{"compound": "F4SnV", "space_group": "No. 65", "method": "ML-r²SCAN+U", "shear modulus [GPa]": 21.6}